Compound & Theory & Remark & Result \\
\hline
YPd3 on BeTe(001) & ML-r2SCAN & - & interface energy E$_{int}$ 0.15 J/m² \\
Ga$_{0.8125}$Al$_{0.1875}$As/In$_{0.375}$Ga$_{0.625}$As$_{0.3125}$P$_{0.6875}$ interface, strained to GaAs (110) & ML-HSE06 + SOC & this method failed a lab check & valence band step from the second layer to the first layer 0.15 eV \\